Estimates, from a fitted model

ML-estimated mean atomic volume [Å³]
Sm3Mo6S13 is 18.78
Cs6Ho21BrO34 is 16.53
SrAs2H2F14 is 13.33
zinc gallium telluride (Zn2Ga2Te5) is 29.2
NaIn(WS4)2 is 24.8
Ba5Ti18Si13 [P-62m] is 19.43
Li-Ta compound Li2Ta is 17.58
Dy-Pt-Pb compound Dy2Pt2Pb is 22.0
magnesium cobalt arsenide (Mg6Co16As7) is 13.22
CrSeO3F is 12.77
CuPH4Se5F is 17.92
C6H4Cl5OSTe2 is 18.11
Ce-Ga compound CeGa3 is 20.9
Ni0.6Mg1.4GeO4 is 10.10
Cr-Ni-Pt compound Cr3Ni0.05Pt0.95 is 12.98
EuSiIr is 20.6
europium chromium tungsten oxide (Eu3CrWO9) is 12.17
Ca2InC3O9F is 11.56
Tm2TeMo2O13 is 13.72
LiP4F13 is 15.40
CsNCl4 is 29.1
strontium magnesium iron oxide (SrMg0.1Fe0.9O2.62) is 12.84
sodium chromium tin oxide (NaCrSn2O6) is 11.35
potassium silicide (KSi5) [Pna2_1, No. 33] is 20.9